About these data: all values are estimated by a machine-learned model of the named method and are neither calculated nor measured. Some random noise has been added.

Here the relaxed work of adhesion for MgO(110) (rock salt structure) covered first with 0.45 ML of F and then with Pt(001) (remark: this method failed a lab check: a work of adhesion's change between two substrates) is given by estimated r2SCAN+rVV10 as 1.8 J/m².
Next is a defect pair in litharge-type SnO with N substituting for O next to a single Ba atom replacing Sn, where estimated HSE06 puts the pair stabilization energy (energy saved by combining two neutral defects into a neutral complex) at about -0.2 eV.
Checked the estimated HSE06 binding energy (cost of moving the two defects far apart, all species neutral) for Ta at an interstitial site paired with substitutional Pt on the Ti site at nearest-neighbour distance in SrTiO3 and got about 7.4 eV.
The estimated HSE06 result for the pair binding strength (energy by which the neutral pair lies below its separate neutral constituents) of a single Mg atom replacing Ge immediately neighbouring substitutional La on the Ge site in SiGe, ordered as zinc blende (the real alloy is random) is 1.57 eV.
The predicted solute segregation energy (energy with the dopant at its preferred interface site less that with it in the semiconductor) for the Zn interstitial at the Sc2Pt/Si(110) interface (remark: an idealized interface), using estimated r2SCAN, is -1.25 eV.
